Estimated by a model fitted to DFT

Task: estimate the surrogate r2SCAN+rVV10 result for Cmcm BaPdS2(110) on Pnma SrIn2O4(100).
Answer: interfacial work of separation 1.12 J/m2

Q: What does surrogate r2SCAN+rVV10 give for the Cu(111)/CuCrO2(1-102) interface (remark: this method failed a lab check: work of separation)?
A: The interfacial work of separation is 1.46 J/m2.

Q: What does surrogate r2SCAN+rVV10 give for BaO(110) with a Sb(0001) overlayer (remark: this method failed a lab check: a work of adhesion's change between two substrates)?
A: The interfacial work of separation is 0.7 J/m2.

Q: What does surrogate r2SCAN+rVV10 give for the NiAl(110)/InP(100) interface (remark: this method failed a lab check: work of separation)?
A: The interfacial work of separation is 2.17 J/m2.

Q: What does surrogate r2SCAN+rVV10 give for the WC(11-20)/PdGe(011) interface?
A: The interfacial work of separation is 2.64 J/m2.

Task: estimate the surrogate r2SCAN+rVV10 result for the tetragonal YSi2(103)/InSbS3(001) interface (remark: this method failed a lab check: work of separation).
Answer: interfacial work of separation 0.7 J/m2

Q: What does surrogate r2SCAN+rVV10 give for the Ca4As2O(101)/PbTe(111) interface?
A: The interfacial work of separation is 0.99 J/m2.

Task: estimate the surrogate r2SCAN+rVV10 result for the Pt(100)/Ti2N(111) interface.
Answer: interfacial work of separation 5.91 J/m2

Q: What does surrogate r2SCAN+rVV10 give for NbN(110) with a Mg(0001) overlayer (remark: this method has passed no lab check, and failed one on pairs that react)?
A: The interfacial work of separation is 2.28 J/m2.

Q: What does surrogate r2SCAN+rVV10 give for the TiSi2(111) (Fddd)/Bi2Al4O9(010) interface (remark: this method failed a lab check: work of separation)?
A: The interfacial work of separation is 0.71 J/m2.

Task: estimate the surrogate r2SCAN+rVV10 result for the CoPt(001)/InPO4(010) interface (remark: this method failed a lab check: work of separation).
Answer: interfacial work of separation 1.49 J/m2

Q: What does surrogate r2SCAN+rVV10 give for the Ta2C(10-10)/SnO2(100) interface (remark: this method failed a lab check: work of separation)?
A: The interfacial work of separation is 5.49 J/m2.

Task: estimate the surrogate r2SCAN+rVV10 result for the TbZn(100)/MoSi2(001) interface.
Answer: interfacial work of separation 3.35 J/m2

Task: estimate the surrogate r2SCAN+rVV10 result for the Nb(110)/Er(0001) interface.
Answer: interfacial work of separation 3.23 J/m2

Q: What does surrogate r2SCAN+rVV10 give for the PbTe(100)/SrMg2As2(0001) interface?
A: The interfacial work of separation is 0.54 J/m2.

Task: estimate the surrogate r2SCAN+rVV10 result for ZrSiO4(101) with a Fe(110) overlayer (remark: this method failed a lab check: a work of adhesion's change between two substrates).
Answer: interfacial work of separation 1.68 J/m2

Q: What does surrogate r2SCAN+rVV10 give for the TaN(10-10) (P-62m)/PdSi(011) interface?
A: The interfacial work of separation is 2.97 J/m2.

Task: estimate the surrogate r2SCAN+rVV10 result for the Bi2Se3(0001)/Ge2Sb2Te5(0001) interface.
Answer: interfacial work of separation 0.33 J/m2

Q: What does surrogate r2SCAN+rVV10 give for the PdAs2(100)/V3B4(110) interface?
A: The interfacial work of separation is 2.59 J/m2.

Task: estimate the surrogate r2SCAN+rVV10 result for Pm-3m LaCd(111) on P63/mmc Ta3AlC2(0001).
Answer: interfacial work of separation 2.86 J/m2

Q: What does surrogate r2SCAN+rVV10 give for the CoB(110)/NiAl(110) interface?
A: The interfacial work of separation is 4.21 J/m2.

Q: What does surrogate r2SCAN+rVV10 give for the Na(100)/BaCu2O2(112) interface (remark: this method failed a lab check: work of separation)?
A: The interfacial work of separation is 0.88 J/m2.

Task: estimate the surrogate r2SCAN+rVV10 result for R-3m Sr3V2O8(0001) on R-3 NaBiO3(0001).
Answer: interfacial work of separation 1.34 J/m2

Q: What does surrogate r2SCAN+rVV10 give for I4/mcm CuAl2(110) on I4/mmm La2BiO2(103)?
A: The interfacial work of separation is 1.48 J/m2.